crystal	symmetry	theory	result
ThRu2B2	Fddd	ML-r²SCAN, quasi-harmonic to first order	mean linear thermal expansion coefficient at 300 K from r2SCAN 5.4 ×10⁻⁶ K⁻¹
HfTaCo2	P21/m	ML-r²SCAN, quasi-harmonic to first order	mean linear thermal expansion coefficient at 300 K from r2SCAN 7.3 ×10⁻⁶ K⁻¹
trigonal Al₂₁O₂₄N₅	P312, No. 149	ML-r²SCAN, quasi-harmonic to first order	mean linear thermal expansion coefficient at 300 K from r2SCAN 4.5 ×10⁻⁶ K⁻¹
monoclinic Au₈Zn₂Al	C2/m, No. 12	ML-r2SCAN	mean linear CTE at 300 K 18.3 ×10⁻⁶ K⁻¹
triclinic GaBSbP	P1̄, No. 2	ML-r2SCAN	mean linear CTE at 300 K 5.5 ×10⁻⁶ K⁻¹
monoclinic Cu₅Fe₄Pd	C2/m, No. 12	ML-r²SCAN, quasi-harmonic to first order	mean linear thermal expansion coefficient at 300 K from r2SCAN 13.6 ×10⁻⁶ K⁻¹
triclinic ZrTi₅N₅	P1, No. 1	ML-r2SCAN	mean linear CTE at 300 K 6.5 ×10⁻⁶ K⁻¹
monoclinic Y₄Th₃Te₁₂	Cm, No. 8	ML-r²SCAN, quasi-harmonic to first order	mean linear thermal expansion coefficient at 300 K from r2SCAN 11.7 ×10⁻⁶ K⁻¹
CeCo2P2	P4/nmm	ML-r²SCAN, quasi-harmonic to first order	mean linear thermal expansion coefficient at 300 K from r2SCAN 10.8 ×10⁻⁶ K⁻¹
TiW2AlC2	P63/mmc	ML-r2SCAN	mean linear CTE at 300 K 6.1 ×10⁻⁶ K⁻¹
monoclinic Ca₂Ag₆Sn	C2/m, No. 12	ML-r2SCAN	mean linear CTE at 300 K 19.6 ×10⁻⁶ K⁻¹
tetragonal NiAu₂Zn₄	I4/mmm, No. 139	ML-r²SCAN, quasi-harmonic to first order	mean linear thermal expansion coefficient at 300 K from r2SCAN 17.1 ×10⁻⁶ K⁻¹
monoclinic Ba₅Mn₂Cu₃O₁₀	C2/c, No. 15	ML-r2SCAN	mean linear CTE at 300 K 13.0 ×10⁻⁶ K⁻¹
tetragonal Hf₃Ge₂	P4/mbm, No. 127	ML-r2SCAN	mean linear CTE at 300 K 8.1 ×10⁻⁶ K⁻¹
monoclinic Ba₃Ho₂CdHgTe₈	P2/c, No. 13	ML-r²SCAN+rVV10	mean linear CTE at 300 K 14.7 ×10⁻⁶ K⁻¹
tetragonal Cr₄Ge₂O	I4/mmm, No. 139	ML-r2SCAN	mean linear CTE at 300 K 14.2 ×10⁻⁶ K⁻¹
cubic Ni₂MnGe	Fm3̄m, No. 225	ML-r2SCAN	mean linear CTE at 300 K 15.5 ×10⁻⁶ K⁻¹
hexagonal AlWRu₆	P6̄m2, No. 187	ML-r²SCAN, quasi-harmonic to first order	mean linear thermal expansion coefficient at 300 K from r2SCAN 7.2 ×10⁻⁶ K⁻¹
tetragonal CPd₂Al	P4₂/mcm, No. 132	ML-r²SCAN, quasi-harmonic to first order	mean linear thermal expansion coefficient at 300 K from r2SCAN 10.2 ×10⁻⁶ K⁻¹
monoclinic Cs₄CaBi₂	P2₁/c, No. 14	ML-r²SCAN, quasi-harmonic to first order	mean linear thermal expansion coefficient at 300 K from r2SCAN 30.1 ×10⁻⁶ K⁻¹
triclinic MnY₂S₄	P1̄, No. 2	ML-r²SCAN, quasi-harmonic to first order	mean linear thermal expansion coefficient at 300 K from r2SCAN 10.1 ×10⁻⁶ K⁻¹
tetragonal Nb₉Co₄Si	I4/mcm, No. 140	ML-r²SCAN, quasi-harmonic to first order	mean linear thermal expansion coefficient at 300 K from r2SCAN 7.1 ×10⁻⁶ K⁻¹
FeRh3	P63/mmc	ML-r²SCAN, quasi-harmonic to first order	mean linear thermal expansion coefficient at 300 K from r2SCAN 9.9 ×10⁻⁶ K⁻¹
orthorhombic Cu₃Ag	Pmmn, No. 59	ML-r²SCAN, quasi-harmonic to first order	mean linear thermal expansion coefficient at 300 K from r2SCAN 17.9 ×10⁻⁶ K⁻¹